{"compound": "cubic yttrium monosulfide (YS)", "space_group": "Fm3̄m", "system": "(111)-oriented surface", "method": "ML-r2SCAN", "O adsorption energy (r2SCAN) [eV]": -2.8}
{"compound": "monoclinic Ni₃Sr₆Ba₂(201̄)", "space_group": "C2/m", "method": "an ML model of the study of adsorption in HSE06+D4 (starting from r2SCAN's structures)", "HSE06+D4 adsorption energy of hydrogen [eV]": -0.8}